- TeO$_2$(100) with a WS$_2$(0001) overlayer: ML-r²SCAN+rVV10 (remark: this method failed a lab check) work of separation 0.2 J/m²
- hexagonal CdS(11$\bar{2}$0) with a PbI$_2$(0001) [4H polytype] overlayer: ML-r²SCAN+rVV10 (remark: this method failed a lab check) work of separation 0.2 J/m²
- CaZrO$_3$(010) with a TiAl$_3$(001) overlayer: ML-r²SCAN+rVV10 (remark: this method failed a lab check) work of separation 1.9 J/m²
- Nb$_3$Au(111) with an YCu$_5$(0001) overlayer: ML-r²SCAN+rVV10 (remark: this method failed a lab check) work of separation 3.7 J/m²
- Y$_2$O$_3$(110) with a NaCl(100) overlayer: ML-r²SCAN+rVV10 (remark: this method failed a lab check) work of separation 0.6 J/m²
- BaNbO$_3$(100) with a LiPb(10$\bar{1}$1) overlayer: ML-r²SCAN+rVV10 (remark: this method failed a lab check) work of separation 1.3 J/m²
- SiO$_2$(101) (P4$_1$2$_1$2) with a ScPO$_4$(100) overlayer: ML-r²SCAN+rVV10 (remark: this method failed a lab check) work of separation 2.0 J/m²
- Sb$_2$AsS$_2$(20$\bar{1}$) with a SrO(100) overlayer: ML-r²SCAN+rVV10 (remark: this method failed a lab check) work of separation 0.5 J/m²
- Cr$_2$AlC(0001) with an orthorhombic CaSnO$_3$(010) overlayer: ML-r²SCAN+rVV10 (remark: this method failed a lab check) work of separation 3.6 J/m²
- TaRuSb(110) with an YGa$_2$(10$\bar{1}$1) overlayer: ML-r²SCAN+rVV10 (remark: this method failed a lab check) work of separation 2.5 J/m²
- P63/mmc Re(0001) on Fd-3m Y2Ti2O7(110): ML-r²SCAN+rVV10 (remark: this method failed a lab check) work of separation 1.1 J/m²
- Ta$_2$GaC(0001) with a LaMg(100) overlayer: ML-r²SCAN+rVV10 (remark: this method failed a lab check) work of separation 2.8 J/m²
- Co$_2$FeAl(100) with a Cu$_3$Sn(001) overlayer: ML-r²SCAN+rVV10 (remark: this method failed a lab check) work of separation 3.5 J/m²
- RbLuS$_2$(10$\bar{1}$4) with a Cu$_2$ZnSiTe$_4$(110) overlayer: ML-r²SCAN+rVV10 (remark: this method failed a lab check) work of separation 0.5 J/m²
- Pnma BaCu2S2(100) on Fm-3m CaTe(100): ML-r²SCAN+rVV10 (remark: this method failed a lab check) work of separation 1.0 J/m²
- ZnSiAs$_2$(110) with an Ag(110) overlayer, lattice match 2: ML-r²SCAN+rVV10 (remark: this method failed a lab check) work of separation 1.2 J/m²
- Pt$_2$Si(112) with a MgTe(11$\bar{2}$0) overlayer: ML-r²SCAN+rVV10 (remark: this method failed a lab check) work of separation 1.3 J/m²
- AlSb(110) with a LuIr$_2$(111) overlayer: ML-r²SCAN+rVV10 (remark: this method failed a lab check) work of separation 2.7 J/m²
- CaMoO$_4$(001) with a BiO$_2$(100) overlayer: ML-r²SCAN+rVV10 (remark: this method failed a lab check) work of separation 0.4 J/m²
- BeSe(110) with a BaCu$_2$O$_2$(100) overlayer: ML-r²SCAN+rVV10 (remark: this method failed a lab check) work of separation 0.5 J/m²
- LaSn$_3$(111) with a CeO$_2$(111) overlayer: ML-r²SCAN+rVV10 (remark: this method failed a lab check) work of separation 1.3 J/m²
- InGaP$_2$(001) [zincblende (100)] with a Li(100) overlayer: ML-r²SCAN+rVV10 (remark: this method failed a lab check) work of separation 1.9 J/m²
- LaBO$_3$(101) with a LiI(100) overlayer: ML-r²SCAN+rVV10 (remark: this method failed a lab check) work of separation 0.7 J/m²
- ZrSe$_3$(001) with a Ba$_3$As$_2$O$_8$(01$\bar{1}$2) overlayer: ML-r²SCAN+rVV10 (remark: this method failed a lab check) work of separation 0.3 J/m²